Estimated by a model fitted to DFT

Formula, Theory, Remark, Result
P6/mmm BaAg5(0001) on P63/mmc Be(0001), ML-estimated r²SCAN+rVV10, -, work of separation (WoS) 2.25 J m⁻²
Pbcn FeAl3Si2(001) on Fm-3m Al(110), ML-estimated r²SCAN+rVV10, -, work of separation (WoS) 2.19 J m⁻²
Hf3Ge2(110) grown on InP(110), ML-estimated r²SCAN+rVV10, this method failed a lab check: work of separation, work of separation (WoS) 2.5 J m⁻²
Pd7Se4(110) grown on IrO2(100), ML-estimated r²SCAN+rVV10, -, work of separation (WoS) 1.71 J m⁻²
Na(110) on Ta2Si(101) (CuAl2 structure), ML-estimated r²SCAN+rVV10, "this method has passed no lab check, and failed one on pairs that react", interfacial cleavage energy 1.21 J m⁻²
Os(0001) grown on cubic GeTe(111), ML-estimated r²SCAN+rVV10, this method failed a lab check: work of separation, work of separation (WoS) 1.92 J m⁻²
ThP(100) grown on ZrN(100), ML-estimated r²SCAN+rVV10, -, work of separation (WoS) 1.26 J m⁻²
CoPt(100) grown on GaAs(111)B, ML-estimated r²SCAN+rVV10, this method failed a lab check: work of separation, work of separation (WoS) 2.82 J m⁻²